Rough figures, taken from calculations and perturbed at random.

Question: For the nitrogen–vacancy complex (N_{O}–V_{O}) in rhombohedral AlLaO3, what is the binding energy (positive if they attract) (N_O(+1) + v_O(+2) → N_O–v_O(+3)) in approximate DFT (r2SCAN)? Answer: about 0.0 eV.
Question: For the selenium–oxygen complex (Se_{Si}–O_{i}) in diamond cubic Si, what is the binding energy (positive if they attract) (Fermi level at mid-gap) in approximate hybrid DFT (HSE06)? Answer: -0.1 eV.
For the germanium–vacancy complex (Ge_{Y}–V_{Y}) in cubic Y2O3 (No. 206), approximate DFT (r2SCAN) gives the binding energy (positive if they attract) (Ge_Y(+1) + v_Y(-3) → Ge_Y–v_Y(-2)) as about 1.25 eV.
Approximate hybrid DFT (HSE06) | Ge on Al's site next to interstitial N in wurtzite AlN (P63mc) | binding energy (positive if they attract) (Fermi level at mid-gap) | 0.8 eV
